According to ML-r²SCAN+rVV10 with HSE06 band edges, 1L HfS2 supported on MoSi2(110) (remark: this method failed a lab check) has an E_c − E_F at the interface of 0.3 eV.
According to ML-r²SCAN+rVV10 with HSE06 band edges, R-3m MgCN2(01-12) with a P-3m1 Ge2As2Te5(0001) overlayer has a valence band offset ΔE_v (positive if lower in MgCN2) of 1.4 eV.
According to ML-r²SCAN, Ca4V9C19 (space group Cmmm) has an E_form of -0.3 eV/atom.
According to ML-r²SCAN, ordered Zn2Ga2.5Al0.5 (space group P-1) has a predicted band gap E_g of 0.0 eV.